These calculated values have been blurred a little, so none is exact

[approximate HSE06] silicon, Al on Si's site next to Au on Si's site: ε(+1/0) above the valence band maximum = 0.03 eV
[approximate HSE06] HfZrO4 (Pc), single Al atom replacing Zr in the first coordination shell of the Ti-on-Hf substitution, an ordered alloy: (-1/-2) level measured from the valence band maximum = 3.83 eV
[approximate HSE06] monoclinic HfO2 (P21/c), single O vacancy adjacent to Y substituting for Hf: +1/0 charge-state transition energy above the VBM = 3.73 eV
[approximate HSE06] alpha-GaN, nearest-neighbour configuration of As at a site normally held by N and the Be_Ga substitutional defect (remark: As_N–Be_Ga(+4) can rearrange into a lower defect; As_N–Be_Ga(+4) has rearranged away from the named sites; As_N–Be_Ga(+4) may not be converged; As_N–Be_Ga can rearrange into a lower defect): +4/+2 charge-state transition energy above the VBM = 0.3 eV